# Values estimated by a neural network (not first-principles results)

Task: estimate the ML-HSE06 + SOC result for the Cd₀.₉₃₇₅Zn₀.₀₆₂₅Te/Hg₀.₅Mg₀.₅S₀.₁₂₅Se₀.₁₂₅Te₀.₇₅ heterojunction, coherently strained to (001)-oriented CdTe (remark: this method failed a lab check).
Answer: conduction band offset (second layer relative to the first layer) -0.37 eV

Task: estimate the ML-DFT (r2SCAN) result for Ra2As2O7 (space group P-1).
Answer: bulk modulus K 46.7 GPa

Task: estimate the ML-DFT (r2SCAN) result for CaCO₃ (space group R3c).
Answer: shear modulus 27.2 GPa

Q: What does ML-r²SCAN+rVV10 with HSE06 band edges give for C49 HfGe₂(010) on an orthorhombic Sb₂Se₃(100) substrate (remark: this method failed a lab check)?
A: The Schottky barrier Φn is 0.37 eV.

Task: estimate the ML-r²SCAN+rVV10 with HSE06 band edges result for a film of rhombohedral TlBiS₂(101̄4) on monoclinic V₂O₅(001).
Answer: valence band offset (film relative to the substrate) 2.47 eV

Q: What does ML-r²SCAN+rVV10 give for cubic Mg₃NF₃(100) on top of trigonal GeO₂(011̄1), fit 2 (remark: this method failed a lab check)?
A: The work of separation W_sep is 1.88 J m⁻².

Q: What does ML-r²SCAN+D3 give for amorphous silicon-arsenic-antimony-tellurium (11 at.% Si, 40 at.% As, 21 at.% Sb and 28 at.% Te) (remark: a learned potential made the glass)?
A: The formation energy is 0.06 eV atom⁻¹.

Task: estimate the ML-r²SCAN+rVV10 result for Rb₄BrCl₃ (space group Cmmm).
Answer: predicted band gap 5.18 eV

Q: What does ML-DFT (r2SCAN) give for a neutral Hf-site vacancy in Hf₃NaN₄ (space group R3̄m) (Hf-rich)?
A: The defect formation enthalpy ΔHf is 3.98 eV.

Q: What does ML-DFT (r2SCAN) give for NiAg2Au5 (space group I4/mmm)?
A: The predicted band gap is 0.00 eV.

Q: What does ML-DFT (r2SCAN) give for Sn₂Ni₅Co₄GaMn₂ (space group C2/m)?
A: The predicted band gap is 0.00 eV.

Task: estimate the ML-r²SCAN+rVV10 result for Sn₂Ca₂Te₃Se (space group P4̄2m).
Answer: predicted band gap 0.35 eV